ML-DFT-r2SCAN gives Y₂VI₃Ga₄ [P-4m2, no. 115] a d ln M/d ln V of 0.68.
ML-r2SCAN+rVV10 predicts that BaAl2Te2Se2 [Cccm] has a largest phonon DOS gap of 81 1/cm.
ML-r2SCAN+U gives TaVGaSi2PbO9 [P-1] a vibrational free energy F_vib at T = 50 K of 76.9 meV per atom.
ML-r2SCAN and HSE06 gives Nd₅La₃O₁₂ [Cc, no. 9] a maximum longitudinal piezoelectric stress coefficient of 0.17 C/m².
ML-DFT-r2SCAN gives Au₃RhZr₄ [P3m1, no. 156] a Debye characteristic temperature of 221 K.
ML-DFT-r2SCAN gives HfSc₂TaCuSiPd₁₀ [R-3m, no. 166] an imaginary part of the interband dielectric function at 1 eV of 27.1.
ML-DFT-r2SCAN predicts that Ba4Rh3Ag [Pmm2] has an opaque-surface solar absorptance α_sol of 51.2 %.
ML-r2SCAN shifted to the HSE06 gap predicts that BeAl2TlBS6 [P4/m] has a direct absorption onset at α = 10 μm⁻¹ of 4.31 eV.